All values below are estimates from a machine-learned model of what the named method would give, not calculations or measurements. Some random noise has been added.

In this work, the complex binding energy (neutral defects, isolated defects minus complex) for interstitial Co next to interstitial H in zinc-blende SiGe (F-43m, an ordered alloy) at the ML-predicted HSE06 hybrid DFT level is 1.9 eV.
Note that the ML-predicted HSE06 hybrid DFT Eb (neutral pair from neutral constituents, > 0 is attractive) for the Al-Nb pair (Al_Ge–Nb_i) in zinc-blende SiGe (ordered alloy structure) is 1.4 eV.
Within the ML-predicted r²SCAN+rVV10 approximation, the relaxed separation energy per unit area for the Au(001)/NaCl(110) (rock salt structure) stack with 4.6e14 chlorine atoms per square centimetre between the layers (remark: this method failed a lab check: a work of adhesion's change between two substrates) takes the value 0.5 J/m^2.
The ML-predicted HSE06 hybrid DFT value of the sequential binding energy (energy with which the preformed neutral cluster holds one further neutral interstitial) for the hydrogen interstitial held at the vacancy-dopant cluster N4V in α-germanium is 2.45 eV.
At the ML-predicted HSE06 hybrid DFT level, the binding energy of the complex for neutral defects (positive means attraction) for Ga at the B position adjacent to interstitial vanadium in BN (F4̄3m) is 1.4 eV.
For the segregation energy per atom (most stable interface position minus a position inside the semiconductor) of the Cu_i defect at the interface of WC on Si(001) (remark: an idealized interface), ML-predicted r2SCAN meta-GGA yields -1.30 eV.
The binding energy (drop in energy from two distant neutral defects to one neutral pair) that ML-predicted HSE06 hybrid DFT assigns to single-layer WS2 containing the fluorine adatom and bismuth substituting for W as nearest neighbours is 1.3 eV.
The entry for Cu on the Ge site adjacent to F on the Si site in zincblende SiGe (F-43m, an ordered alloy) records the ML-predicted HSE06 hybrid DFT binding energy (neutral defects, energy released on pairing) as 1.85 eV.
Here the trapping energy (energy released when the neutral cluster binds one more neutral interstitial) for a complex of one vacancy and one P on adjoining lattice sites in diamond cubic Si with an interstitial palladium atom attached is given by ML-predicted HSE06 hybrid DFT as 4.16 eV.
Next is K(110) on TiC(110) (rock salt structure) with 5.0e14 hydrogen atoms per square centimetre trapped beneath the film (remark: this method has passed no lab check, and failed one on pairs that react), where ML-predicted r²SCAN+rVV10 puts the relaxed work of separation at 1.1 J/m^2.
ML-predicted r²SCAN+rVV10 | a layer of Pd(001) on a substrate of NbN(001) (rock salt structure) with 10.3 atoms of silicon per square nanometre sandwiched between them (remark: this method has passed no lab check, and failed one on pairs that react) | relaxed separation work | 2.1 J/m^2
Turning to one tantalum atom in an interstitial position at the plane of contact between CaGe and Ge(001) (remark: an idealized interface), the ML-predicted r2SCAN meta-GGA bulk-to-interface segregation energy amounts to -1.12 eV.
The ML-predicted r2SCAN meta-GGA functional places the interfacial segregation energy (energy at the preferred interface site, taking the semiconductor interior as zero) for substitutional indium on the Si site at the junction of AuAl2 and Si(001) (remark: an idealized interface) at about -1.7 eV.
Within the ML-predicted r2SCAN meta-GGA approximation, the interfacial dopant segregation energy for an extra sodium atom between lattice sites at the interface that Ge(111) forms with Nb (bcc) (remark: an idealized interface) takes the value about -0.72 eV.
As for Nb(110) deposited over 1.0e15 atoms/cm² of hydrogen on Zr-terminated CaZrO3(010) (orthorhombic perovskite structure) (remark: this method failed a lab check: a work of adhesion's change between two substrates), the relaxed work of separation (cost per unit area of detaching the film, with the impurity on the more favourable face) with ML-predicted r²SCAN+rVV10 comes out at about 1.4 J/m^2.
Modelling lithium at an interstitial site at the buried interface of La2Ni3 (relaxed from COD 1540869)-covered Si(110) (remark: an idealized interface) with ML-predicted r2SCAN meta-GGA, one finds that the minimum segregation energy (interface minus semiconductor interior, at the most favourable site) is about -0.24 eV.
The ML-predicted r2SCAN meta-GGA functional places the best-site segregation energy for one bismuth atom in place of a host Si atom placed at the ScGa2-on-Si(001) interface (remark: an idealized interface) at about -0.9 eV.
